Estimated by a model fitted to DFT

Compound	Method	Remark	Interfacial work of separation [J/m^2]
P4/mmm MnIr(110) on Fm-3m HfB12(100)	surrogate r2SCAN+rVV10	-	4.88
InF3(0001) deposited on Sr3V2O8(0001)	surrogate r2SCAN+rVV10	-	0.63
P-31c Ti3O(0001) on Pnnm FeAs2(010)	surrogate r2SCAN+rVV10	this method failed a lab check: work of separation	4.14
Ti2C(100) deposited on SrMg(100)	surrogate r2SCAN+rVV10	-	1.87
F-43m LuNiSb(110) on Fm-3m LiI(100)	surrogate r2SCAN+rVV10	-	0.67
Sr3SnO(100) deposited on Ni3C(10-14)	surrogate r2SCAN+rVV10	-	2.43
Pbcn AlTaO4(010) on Pnma PbCl2(100)	surrogate r2SCAN+rVV10	-	0.53
Ti3B4(001) deposited on MnPt(110)	surrogate r2SCAN+rVV10	-	3.63
CoGe(100) deposited on Ti3Al(10-10)	surrogate r2SCAN+rVV10	-	4.28
MoB(112)/Ga(010) interface	surrogate r2SCAN+rVV10	this method has passed no lab check, and failed one on pairs that react	2.63
Zr3O(0001) deposited on LaGa2(0001)	surrogate r2SCAN+rVV10	-	3.38
Pnma Cr3C2(001) on Pnma GeS(100)	surrogate r2SCAN+rVV10	this method failed a lab check: work of separation	2.43